Surrogate-model predictions for real and hypothetical materials (not simulated directly).

* crystalline NbTaN₂/ZrO₂: ML-DFT-r2SCAN (remark: a learned potential made the glass; this method failed a lab check) effective work function 3.89 eV
* CdTe(001) with a LaTe overlayer: ML-r2SCAN with HSE06 band edges (remark: this method failed a lab check) n-type barrier height 0.12 eV
* La2Te3 (Fddd): ML-r2SCAN+rVV10 (remark: without LO-TO splitting) ω_max(Γ) 149 1/cm
* amorphous Sb61Sr39 oxide: ML-DFT-r2SCAN (remark: a learned potential made the glass) estimated electronic gap counting tail states 2.90 eV
* amorphous Al37Zn33Sn30 oxide: ML-r2SCAN+rVV10 (remark: a learned potential made the glass) energy of formation from the elements -2.24 eV per atom
* amorphous Zn52Sn42Zr6 oxide: ML-DFT-r2SCAN (remark: a learned potential made the glass) zero-frequency dielectric constant 15.1
* yttrium cobalt germanide Y₃CoGe₇ (#38), neutral V(Ge), in the germanium-rich limit: ML-DFT-r2SCAN formation enthalpy 0.74 eV
* amorphous Hf52Al36La12 oxide: ML-r2SCAN+rVV10 (remark: a learned potential made the glass) energy of formation from the elements -3.58 eV per atom
* lanthanum magnesium nitride La₂Mg₃N₄ (#166): ML-DFT-r2SCAN ε_s 37.1
* GeO₂(101) (rutile type) covered by RuAl(110): ML-r2SCAN+rVV10 (remark: this method failed a lab check) work of separation 2.19 J/m²
* a-Si₀.₆₅Y₀.₂₆Al₀.₀₉OxNy (N/(N+O) = 0.32): ML-DFT-r2SCAN (remark: a learned potential made the glass) zero-frequency dielectric constant 9.7
* a-Si₀.₉₇Y₀.₀₃O₁.₉₈₅: ML-DFT-r2SCAN (remark: a learned potential made the glass) form. energy -2.94 eV per atom